Surrogate-model predictions

crystal; functional; work of separation (WoS) [J m⁻²]
Fm-3m Ag (100) on top of Fm-3m Pt (111); ML-predicted r²SCAN+rVV10; 3.15
P6/mmm YCu5(10-10) on Pmmn Cu3Al(021); ML-predicted r²SCAN+rVV10; 2.93